ML estimates for real and hypothetical materials (not calculations)

AgTaS2 [P63/mmc] by ML-r2SCAN -> plasma energy ħω_p 1.20 eV
monolayer MoSi₂N₄ in contact with Tl (0001) by ML-r²SCAN+rVV10 -> rigid work of separation 0.33 J m-2
monolayer PbI₂ in contact with Re (0001) by ML-r²SCAN+rVV10 with HSE06 band edges (remark: this method failed a lab check) -> n-type barrier height -0.09 eV
a-Mg₀.₉Ge₀.₁O₁.₁/4H-SiC insulator-semiconductor interface by ML-r²SCAN with hybrid band edges (remark: a learned potential made the glass; this method failed a lab check) -> ΔE_c (Mg₀.₉Ge₀.₁O₁.₁ relative to 4H-SiC) -0.17 eV
MgZnGa3 [Cmcm] by ML-r2SCAN -> plasma energy ħω_p 6.34 eV
tetragonal TiBa₄As₄ [P4₂/nmc, tetragonal] by ML-r²SCAN+rVV10 -> estimated E_g 0.88 eV
hexagonal AlNbSc₂B₈ [P6/mmm, hexagonal] by ML-r2SCAN -> estimated E_g 0.00 eV
Cd impurity in Al at T = 800 K by ML-r2SCAN -> intergranular segregation free energy -0.37 eV
interface of Al₀.₀₆₂₅Ga₀.₉₃₇₅As₀.₁₂₅Sb₀.₈₇₅ with GaAs₀.₅Sb₀.₅, (001) orientation, at the in-plane lattice constant of InP by ML-HSE06+SOC (remark: this method failed a lab check) -> ΔE_v (Al₀.₀₆₂₅Ga₀.₉₃₇₅As₀.₁₂₅Sb₀.₈₇₅ relative to GaAs₀.₅Sb₀.₅) 0.34 eV
monoclinic Y₆As₅Se(1 0 0) surface [C2/m, monoclinic] by ML-r2SCAN -> specific surface energy 0.74 J m-2
a-(Al₂O₃)₀.₂₇₄(HfO₂)₀.₄₉₇(ZrO₂)₀.₂₂₉ by ML-r²SCAN with HSE06's shift (remark: a learned potential made the glass; this method failed a lab check) -> estimated optical band gap (Tauc) 5.49 eV
monoclinic Pt₆Ag₉Ba₁₀ [P2₁/m, monoclinic] by ML-r2SCAN -> plasma energy ħω_p 2.07 eV
tetragonal NiTlK₂F₆ [P4/mmm, tetragonal] by ML-r²SCAN+rVV10 -> bulk modulus K 69 GPa
a-(TeO₂)₀.₇₀₅(GeO₂)₀.₂₅₉(In₂O₃)₀.₀₃₆ by ML-r²SCAN+rVV10 (remark: a learned potential made the glass) -> energy of formation from the elements -1.30 eV/atom
tetragonal Ti₃HfPb₄O₁₂ [P-4m2, tetragonal], Pbᵢ diffusion, ion charge: 2, path: the easiest by ML-HSE06 on a learned potential's paths -> E_mig 0.12 eV
amorphous As14Ge57Te29 by ML-r²SCAN+rVV10 (remark: a learned potential made the glass) -> energy of formation from the elements 0.11 eV/atom
amorphous Fe55W20Ga15Hf10 by ML-r2SCAN (remark: a learned potential made the glass) -> energy of formation from the elements 0.15 eV/atom
trigonal CdMgTe₂ [P3m1, trigonal], gold on the magnesium site by ML-r²SCAN+rVV10 with HSE06 band edges (remark: further charges may be stable) -> (+/0) thermodynamic transition level above the valence band edge 0.22 eV
luzonite-type InGa₃As₄, europium on the indium site by ML-DD-RSH-CAM (remark: further charges may be stable) -> (0/-) thermodynamic transition level above the valence band edge 0.50 eV
Ti-terminated Ti₂SC (0001) (211 MAX type)–Sn (100) interface by ML-r²SCAN+rVV10 (remark: this method failed a lab check) -> ideal work of separation 3.34 J m-2
Hf3Al3GaFe3As10 [P3m1] by ML-r²SCAN+rVV10 -> G-modulus 44.5 GPa
Cs8OIn11 [R-3c], temperature: 300 by ML-r2SCAN -> isotope-pure κ_ph at T = 300 K, averaged over directions (BTE, r2SCAN) 0.240 W m-1 K-1
a-(TeO₂)₀.₈₆(GeO₂)₀.₁₄ by ML-r²SCAN+rVV10 (remark: a learned potential made the glass) -> elastic modulus 47.2 GPa
orthorhombic Ag₅Ca₂Ge(1 1 1) surface [Cmmm, orthorhombic] by ML-r2SCAN -> specific surface energy 0.81 J m-2